compound; space group; functional; threshold energy for direct absorption of 1 per micrometer [eV]
C6H13CdNO9; P21; ML-r²SCAN+rVV10 shifted to the HSE06 gap; 6.55
PbGa4O7; C2/c; ML-r²SCAN shifted to the HSE06 gap; 4.37
Cs3Mg3Au3Se2S4; Cmme; ML-r²SCAN+rVV10 shifted to the HSE06 gap; 3.47
K3LuAs2; Ibam; ML-r²SCAN+rVV10 shifted to the HSE06 gap; 2.16